# Machine-learning estimates for known or invented materials

[ML-r2SCAN] Cs6CdTl6Sn6 in R-3, (0001) surface: E_vac − E_VBM = 2.69 eV
[ML-r2SCAN] Cd6Nd2S9(10-11) slab in P-31m, #162 (remark: 4f levels left out): E_vac − E_VBM = 5.83 eV
[ML-r2SCAN] NiSrO2(20-3) slab in C2, #5: E_vac − E_VBM = 3.37 eV
[ML-r2SCAN] BeSi2Te(01-18) slab in R3m, #160: E_vac − E_VBM = 4.96 eV